Estimated by a model fitted to DFT

Crystal, Symmetry, System, Method, Migration barrier [eV]
GaN, -, "Zr_i diffusion, net charge +4", estimated DFT-HSE06, 1.8
diamond-cubic C, -, "Si_i diffusion, doubly positive", surrogate DFT-r2SCAN, 2.53
ZrSiO4, I41/amd, "Pt migration by the interstitial mechanism, zircon-type, charge 0", ML-estimated DFT-r2SCAN, 0.58
rocksalt ZrN, -, N-vacancy-assisted migration of N-site Hf, surrogate DFT-r2SCAN, 3.86
ZnO, -, "Cr_i diffusion, doubly positive", estimated DFT-r2SCAN, 0.83
rutile GeO2, -, "B_i diffusion, triply positive", ML-DFT-HSE06, 0.99
monoclinic ZrO2, -, "Zr-vacancy-assisted migration of Zr-site Ca, net charge -6", estimated DFT-r2SCAN, 2.49
garnet Y3Al5O12, -, "Ga_i diffusion, triply positive", estimated DFT-HSE06, 0.86
SiC, F-43m, "vanadium migration by the interstitial mechanism, 3C, charge +2", ML-predicted DFT-r2SCAN, 2.87
orthorhombic Si2N2O, -, "Lu_i diffusion, triply positive", ML-DFT-r2SCAN, 1.42
bixbyite In2O3, -, "In-vacancy-assisted migration of In-site Mn, net charge -4", ML-DFT-r2SCAN, 1.9
Al2O3, C2/m, "As migration by the interstitial mechanism, θ-phase, charge +5", ML-DFT-HSE06, 2.21
InP, -, "Y_i diffusion, triply positive", ML-DFT-HSE06, 1.62
hexagonal La2O3, -, "C_i diffusion, net charge 0", ML-DFT-r2SCAN, 1.52
Cu2O, Pn-3m, "As migration by the interstitial mechanism, cuprite, charge +1", surrogate DFT-HSE06, 0.69
rocksalt TaC, -, C-vacancy-assisted migration of C-site Cu, estimated DFT-r2SCAN, 3.89
SiGe, F-43m, "Nb migration by the interstitial mechanism, ordered zinc-blende, charge 0", ML-DFT-HSE06, 2.08
Si, Fd-3m, "Au migration by the vacancy mechanism, diamond-cubic, on Si's site, paired with a vacancy of Si, charge 0", surrogate DFT-HSE06, 1.22
ZnTe, F-43m, "N migration by the interstitial mechanism, zinc-blende, charge -2", estimated DFT-r2SCAN, 1.06
MgO, -, "Pt_i diffusion, singly positive", ML-DFT-r2SCAN, 0.67
Nb, -, He_i diffusion, ML-predicted DFT-r2SCAN, 0.11
BeO, P63mc, "vanadium migration by the interstitial mechanism, wurtzite, charge +2", ML-estimated DFT-r2SCAN, 1.93
polar orthorhombic HfO2, -, "Ag_i diffusion, doubly positive", estimated DFT-r2SCAN, 1.67
GaP, -, "P-vacancy-assisted migration of P-site Te, doubly negative", surrogate DFT-r2SCAN, 3.3